Estimates, from a fitted model

Columns: ML-estimated refractive index; ML-estimated thermal conductivity [W/(m K)]; ML-estimated linear thermal expansion coefficient [10⁻⁶/K]; ML-estimated band gap [eV]
Li2.91Hf0.09BN2 is 1.9 4.57 17.7 4.20
P2Pd0.05Pt0.95O6F2 is 1.8 4.12 18.3 2.44
Li6Mg2C4WO16 is 1.7 2.34 17.5 4.55
CuK2P2H6O8 is 1.5 1.54 20.6 3.36
PbMnF4 is 1.6 1.12 17.5 5.19
Nd5Gd3O12 is 2.0 2.27 10.2 4.98
In6ErTe10 is 3.2 0.68 11.9 0.93
GaRbI4 is 2.0 0.499 32.9 2.94
Sr(HO)2 is 1.6 8.1 14.1 6.17
CsBe2GaF2O3 is 1.6 3.10 14.5 7.03
Ba2CO3F2 is 1.6 2.00 19.3 6.10
Pb0.5244Ba0.0276Cd0.273Sr0.175F2 is 1.7 0.70 21.7 5.50
Mg2Ge0.96Si0.04O4 is 1.7 6.2 8.2 6.24
Sr2Cs2Se3O12 is 1.6 1.13 23.5 4.80
Rb2GeCl6 is 1.7 0.91 39.5 3.97
Y1.98Bi0.02O3 is 1.9 9.8 8.4 5.49